A fitted model's guesses (not calculations).

We ran an ML model of a learned potential on amorphous Sb23Ge8Se32Te37 and found that its mass density ρm is 5.3 g cm⁻³. We ran an ML model of a learned potential on amorphous 27.5La2O3–23.3Al2O3–33.3SiO2–15.8Ta2O5 (mol%) and found that its mass density ρm is 5.2 g cm⁻³. When amorphous As30Si11Sb7S52 is calculated with an ML model of a learned potential, the mass density ρm is 2.9 g cm⁻³. When amorphous Si65Ta21Ti14 oxynitride with 39% N is calculated with an ML model of a learned potential, the mass density ρm is 4.0 g cm⁻³.